Surrogate-model predictions

P-3m1 Ge2As2Te5(0001)/P-3m1 HfSe2(0001) | surrogate r2SCAN+rVV10 | work of separation W_sep 0.24 J/m2
Pm-3m AuZn(111)/P3112 V6C5(0001) | surrogate r2SCAN+rVV10 | work of separation W_sep 2.61 J/m2
P42/mnm RuO2(110)/I41/amd HfSiO4(100) | surrogate r2SCAN+rVV10 (remark: this method failed a lab check: work of separation) | work of separation W_sep 0.87 J/m2
P213 PtAl(111) on Pnma Ca3SiO(110) | surrogate r2SCAN+rVV10 (remark: this method failed a lab check: work of separation) | work of separation W_sep 2.29 J/m2